Approximate values: calculated results with some random noise added.

The 3D migration barrier that approximate r2SCAN assigns to Co_{i} diffusion in rock-salt magnesium oxide (neutral, unpaired electrons: 1) is about 0.6 eV.
Estimated maximum E_saddle among steps that move the dopant for Cu migration by the vacancy mechanism in Au (Fm-3m, fcc, on Au's site, paired with a vacancy of Au) (approximate r2SCAN): about 0.6 eV.
When Mo-vacancy-assisted migration of Mo-site Ge in bcc molybdenum is treated with approximate r2SCAN, the Q (diffusion) is about 4.08 eV.
Turning to S in place of As at the interface of In0.5Al0.5As on In0.5Ga0.5As(001) (1.44×10¹⁴ per cm²), the approximate r2SCAN ΔE (substituting for As in In0.5Al0.5As atomic layer 2, relative to the main interface site) amounts to about 0.04 eV.
Property: maximum E_saddle among steps that move the dopant; system: Co-vacancy-assisted migration of Co-site Ru in hcp cobalt; approximate r2SCAN value: 0.6 eV.
Density functional theory with approximate r2SCAN+rVV10 with HSE06 band edges puts the CBO (PtTeS relative to arsenene) for the PtTeS/arsenene vdW heterojunction at about -1.15 eV.
With exchange and correlation described by approximate r2SCAN+rVV10 with HSE06 band edges, the CBO (MgCl2 relative to Bi2Te2S) for the MgCl2/Bi2Te2S vdW heterojunction is about 2.7 eV.
This section concerns Cu migration by the vacancy mechanism in TiN (Fm-3m, rock-salt, on Ti's site, paired with a vacancy of Ti), whose 3D migration barrier in approximate r2SCAN is about 3.07 eV.
What does approximate r2SCAN (Ansatz, on a learned potential's structure, mesh ang: 32) give for the ΔE_seg per defect of a (10-12) GB in Ru with C inserted in interstice 2? -0.75 eV.
The approximate HSE06 E_bind for neutral pair from neutral constituents (positive = bound) for a vacancy–Li defect pair (V_{Zn}–Li_{Zn}) in IGZO (InGaZnO4) (P2/m, modeled as an ordered alloy) (remark: the host may rearrange around Li_Zn–v_Zn(0); the host may rearrange around v_Zn(0)) is about 1.41 eV.
Density functional theory with approximate r2SCAN (Ansatz, unrelaxed) puts the change in electron Schottky barrier height for the sulfur dopant replacing silicon at site 1 of plane 1, next to 3 Ti, 2 Ge and 1 Si atoms, at the interface between Si0.5Ge0.5 and amorphous Ti0.50(Si,Ge)0.50 (sample 2) at -0.08 eV.
The short answer is that the approximate r2SCAN+rVV10 with HSE06 band edges VBO (Cs2PtC2 relative to NaLuS2) for the Cs2PtC2(10-10)/NaLuS2(10-11) interface is about 2.5 eV.
The E_bind for (Be_{Ga}-C_{O})• from Be_{Ga}′ + C_{O}•• (positive = bound) obtained with approximate HSE06 for a C–Be defect pair (C_{O}–Be_{Ga}) in β-gallium(III) oxide (C2/m) (remark: the host may rearrange around C_O(+2)) is 1.10 eV.
Result for the Ti impurity in Au at T = 750 K, approximate r2SCAN level, segregation energy at the most favorable site: -0.81 eV.
Approximate r2SCAN | C on O's site next to Sr on Hf's site in HfZrO4 (Pc, an ordered alloy) (remark: the host may rearrange around C_O–Sr_Hf(+2)) | metastable charge-state transition level (+2/+1) referenced to the VBM | about 1.7 eV
